Estimated by a model fitted to DFT

Fm-3m MgO(100) on P212121 Rb2S5(001)
functional: ML-predicted r2SCAN+rVV10
work of separation: 0.4 J/m²

I4/mmm CaO2(001) on I-42m Zr3GeO8(001)
functional: ML-predicted r2SCAN+rVV10
work of separation: 0.6 J/m²

MgB-terminated MgB$_2$(10$\bar{1}$4) (aluminium diboride type) covered by CoAl(110)
functional: ML-predicted r2SCAN+rVV10
remark: this method has passed no lab check, and failed one on pairs that react
work of separation: 2.6 J/m²

R-3 La4Ti3O12(0001) on C2/c BiVO4(11-1)
functional: ML-predicted r2SCAN+rVV10
work of separation: 0.9 J/m²

P-6m2 WC(10-11) on Fm-3m K2O(111)
functional: ML-predicted r2SCAN+rVV10
remark: this method failed a lab check: work of separation
work of separation: 0.6 J/m²

tetragonal Pd$_4$S(100) deposited on antifluorite Rh$_2$P(110)
functional: ML-predicted r2SCAN+rVV10
work of separation: 3.1 J/m²

rhombohedral AlF$_3$(10$\bar{1}$4) deposited on cubic Ag$_2$O(110)
functional: ML-predicted r2SCAN+rVV10
work of separation: 0.8 J/m²

β′-NbRu(101) deposited on loellingite FeAs$_2$(101)
functional: ML-predicted r2SCAN+rVV10
remark: this method failed a lab check: work of separation
work of separation: 3.7 J/m²